| Formula | Symmetry | Functional | Result |
|---|---|---|---|
| triclinic Mn₆BeNiO₁₂ | P1̄ | ML-r²SCAN+U+rVV10 | hole mass 2.48 m_e |
| K2SnF6·H2O | Fddd | ML-r²SCAN | hole mass 23.3 m_e |
| MgSeS | P63/mcm | ML-r²SCAN | hole mass 0.87 m_e |
| triclinic TiNiPb₂Cl₈ | P1 | ML-r²SCAN+U+rVV10 | hole mass 7.1 m_e |
| monoclinic Sr₃YB₂F₁₅ | C2 | ML-r²SCAN | hole mass 20.9 m_e |
| tetragonal NaRa₂PuO₆ | P4̄ | ML-r²SCAN | hole mass 5.0 m_e |
| rhombohedral Cu₂VTe₂ | R3̄m | ML-HSE06 with spin-orbit coupling where it matters, averaged at 300 K, over all directions | mean hole mass in HSE06 0.69 mₑ |
| Li2HPO4 | P21/c | ML-r²SCAN | hole mass 12.3 m_e |
| CsLiTlBr3 | P21/m | ML-r²SCAN+rVV10 | hole mass 3.6 m_e |
| triclinic K₂AgEuF₆ | P1̄ | ML-r²SCAN | hole mass 4.4 m_e |
| triclinic TaPCl₁₀ | P1̄ | ML-r²SCAN+rVV10 | hole mass 7.0 m_e |
| triclinic CsHPO₃F | P1̄ | ML-r²SCAN | hole mass 17.0 m_e |
| triclinic BC₉N₂Br₂Cl₅F₂ | P1̄ | ML-r²SCAN+rVV10 | hole mass 3.7 m_e |
| monoclinic SnCoO(PO₄) | P2₁/c | ML-r²SCAN+U | hole mass 7.3 m_e |
| Rb2PtH6 | Fm-3m | ML-r²SCAN | hole mass 6.0 m_e |
| orthorhombic LaYH₄Cl₂O₄ | Pma2 | ML-r²SCAN+rVV10 | hole mass 2.39 m_e |